A fitted model's guesses (not simulated directly).

Calculations on the tungsten disilicide (110)–single-layer tin selenide interface with ML-r2SCAN+rVV10 with HSE06 band edges (remark: this method failed a lab check) yield an E_c − E_F at the interface of 0.58 eV.